Compound & Space group & Method & Remark & Result \\
\hline
Al1 Fe1 Lu1 & Amm2, no. 38 & ML-r²SCAN & - & second-order elastic constant C$_{13}$ 49 GPa \\
SrCrF5 & P212121 & ML-r2SCAN+U & - & second-order elastic constant C$_{66}$ 29.7 GPa \\
TaNi$_{2}$ (001) grown on silicon (100), lattice match 2 & - & ML-r2SCAN+rVV10 & - & interfacial dipole energy 0.38 eV \\
C$_{6}$H$_{12}$N$_{10}$O$_{3}$ & P$\bar{1}$, no. 2 & ML-r2SCAN+rVV10 & - & predicted minimum direct band gap 3.75 eV \\
Au3 Sc4 Zn1 & R$\bar{3}$m, no. 166 & ML-r²SCAN & - & second-order elastic constant C$_{11}$ 171 GPa \\
Hf6Ag6O & Fd-3m & ML-r²SCAN & - & CIELAB lightness L* 78.9 \\
Cs3InO3 & C2/m & ML-r2SCAN+rVV10 & - & energy difference between the first and second conduction bands 1.23 eV \\
Dy16 Mn1 Pm47 & Cm, no. 8 & ML-r²SCAN & 4f moments left out & magnitude of the spin polarisation of the Fermi-level density of states 0.0 % \\
Cr1 P1 Zn1 & Fdd2, no. 43 & ML-r²SCAN & - & Young's modulus of elasticity 148 GPa \\
Mn1 Sb1 Te1 & P2$_{1}$3, no. 198 & ML-r²SCAN & - & maximum thickness-mode electromechanical coupling coefficient k_t² 0.16 % \\
amorphous Si39La36Al25 oxide & - & ML-r2SCAN+rVV10 & a learned potential made the glass & average nearest-neighbor bond length 2.106 Å \\
Sr4Sn2Pd9Rh3 & P2 & ML-r²SCAN & - & lowest plasmon excitation energy 9.8 eV \\
Hf1 Mn1 Ru1 Ti1 & P4mm, no. 99 & ML-r²SCAN & - & interband part of Im ε(ω) at a photon energy of 0.75 eV 36.4 \\
La3 Si4 Sr1 & P$\bar{1}$, no. 2 & ML-r2SCAN+rVV10 & - & density 4.95 g/cm^3 \\
As2 Au2 Ba1 K1 & P$\bar{3}$m1, no. 164 & ML-r²SCAN & - & cohesive energy per atom 3.41 eV per atom \\
Al3 Ga2 Mg3 Pt1 & P$\bar{6}$2m, no. 189 & ML-r²SCAN & - & second-order elastic constant C$_{33}$ 112 GPa \\